Wherever a method is named below, the value is a machine-learned estimate of what it would give, not a calculation or measurement. Some random noise has been added.

For a system consisting of a complex of one vacancy and three Mg on adjoining lattice sites in Si (elemental silicon) with interstitial niobium attached, the ML-estimated hybrid DFT (HSE06) interstitial binding energy (relative to the existing neutral cluster and a distant neutral interstitial, positive if bound) is 1.98 eV.
Using ML-estimated hybrid DFT (HSE06), we find that the pair binding energy (neutral defects, positive means attraction) for substitutional Y on the Ge site complexed with substitutional Br on the Si site in zinc-blende GeSi (long-range-ordered alloy) is 3.2 eV.
For the pair binding energy (neutral pair from neutral constituents, energy cost of separating the pair) for a zinc dopant on a germanium site neighboring a manganese interstitial defect (Zn(Ge)–Mnᵢ) in zinc-blende Si₀.₅Ge₀.₅ (F4̄3m, No. 216, ordered alloy structure), the ML-estimated hybrid DFT (HSE06) value is 1.7 eV.
With exchange and correlation described by ML-estimated hybrid DFT (HSE06), the pair binding energy for neutral defects (> 0 is attractive) for a lithium substitutional on germanium next to a rhenium substitutional on silicon in zinc blende Si<sub>0.5</sub>Ge<sub>0.5</sub> (F-43m, an ordered alloy) is 2.4 eV.
The ML-estimated DFT (r2SCAN) prediction for the best-site segregation energy (interface minus semiconductor interior) of the Pb (fcc)/SiGe(110) heterointerface hosting aluminum on the Si sublattice (remark: an idealized interface) is -0.38 eV.
If ML-estimated DFT (r2SCAN) is used for selenium on a host lattice site at the interface that Si(111) forms with WGe2 (MoSi2 type) (remark: an idealized interface), the resulting dopant segregation energy (best interface site relative to the semiconductor interior, negative if the interface is preferred) is about -2.3 eV.
ML-estimated r2SCAN+rVV10 predicts the relaxed interfacial work of separation for Co(0001) on lithiophosphate-type Li3PO4(110) with an amount of carbon equivalent to 0.62 ML trapped beneath the film (remark: this method failed a lab check: a work of adhesion's change between two substrates) to be 0.4 J m-2.
Checked the ML-estimated hybrid DFT (HSE06) binding energy of the added interstitial for the complex formed when an extra titanium atom between lattice sites joins the B3V cluster in diamond-cubic Ge (Fd-3m) (remark: all defects neutral) and got about 4.5 eV.
The ML-estimated hybrid DFT (HSE06) value of the binding energy (positive if they attract) (between neutral defects) for a Zn–In defect pair (Zn_i–In_Zn) in zinc selenide ZnSe is about 0.1 eV.
Within the ML-estimated DFT (r2SCAN) approximation, the best-site segregation energy (interface minus semiconductor interior) for chlorine at an interstitial site at the junction of NiSi2 and Ge(110) (remark: an idealized interface) takes the value about -1.8 eV.
For the TiN(001)/α-MoB-type MoB(112) boundary decorated with manganese impurities at 7.8e14 cm⁻² (remark: not checked against measurements), the interfacial work of separation (both surfaces relaxed, impurity retained by the one that binds it more strongly) expected from ML-estimated DFT (r2SCAN) is 2.64 J m-2.
Going by ML-estimated r2SCAN+rVV10, the interfacial work of separation for an overlayer of V(110) on rhombohedral perovskite-type LaAlO3(11-20) with 8.7e14 atoms/cm² of titanium at the buried interface (remark: this method failed a lab check: a work of adhesion's change between two substrates) should be 2.3 J m-2.
ML-estimated hybrid DFT (HSE06) binding energy E_b (energy released on pairing) for neutral defects for a pair made of a Zn-for-Si substitution and a Fe-for-Si substitution in zincblende Si0.5Ge0.5 (F-43m, #216, atomically ordered alloy): 0.5 eV.
